None of the values below was calculated or measured; each is a machine-learned estimate of what the named method would yield. Some random noise has been added.

For the work of separation (relaxed, with the impurity staying on whichever surface gives the lower energy) for the Be(0001)/Ti-ended aluminium diboride-type TiB2(0001) junction incorporating 0.29 ML of C (remark: not checked against measurements), the ML-predicted r2SCAN value is 4.7 J/m².
For an extra Cl atom between lattice sites at the plane of contact between La and Si(111) (remark: an idealized interface), the bulk-to-interface segregation energy at the ML-predicted r2SCAN level of theory is -6.0 eV.
In the ML-predicted r2SCAN description of an extra Nb atom between lattice sites at the plane of contact between NbCr2 and Si(111) (remark: an idealized interface), the segregation energy (energy change on moving the dopant from inside the semiconductor to its most stable interface site) is -2.7 eV.
Turning to a complex of one vacancy and one In and two As on adjoining lattice sites in Ge, the ML-predicted HSE06 total binding energy (energy released on assembling the neutral cluster from isolated neutral defects) amounts to 4.25 eV.
Here the dopant segregation energy (positive if the dopant prefers the semiconductor interior to every interface site) for an interface between Hf4CuSi4 and Si(001) containing Te on the Si sublattice (remark: an idealized interface) is given by ML-predicted r2SCAN as -2.03 eV.
ML-predicted HSE06 | a complex of interstitial W and a single Sb atom replacing N at nearest-neighbour separation in BN (F-43m) | binding energy (cost of moving the two defects far apart, all species neutral) | about 0.3 eV
With exchange and correlation described by ML-predicted r2SCAN, the segregation energy (dopant energy at the best interface site minus that inside the semiconductor) for a single Cu interstitial at the buried interface of amorphous Si0.6Ca0.4O1.16N0.29-covered SiGe(001) (remark: an idealized interface; a learned potential made the glass) is about -0.9 eV.
In the case of interstitial Mo at the interface that Si(001) forms with ScNiSi (remark: an idealized interface), the solute segregation energy (energy with the dopant at its preferred interface site less that with it in the semiconductor) from ML-predicted r2SCAN is about -1.8 eV.
In the case of SnO2 containing one Ba atom in place of a host Sn atom and interstitial vanadium as nearest neighbours (remark: all defects neutral), the defect-defect binding energy from ML-predicted HSE06 is 5.3 eV.
The predicted binding energy (cost of moving the two defects far apart, all species neutral) for substitutional Ba on the Si site immediately neighbouring interstitial Ag in silicon, using ML-predicted HSE06, is 2.9 eV.
